Estimated by a model fitted to DFT

crystal, symmetry, system, theory, migration barrier [eV]
GaP, F-43m, "N migration by the interstitial mechanism, zinc-blende, charge 0", estimated r²SCAN, 1.31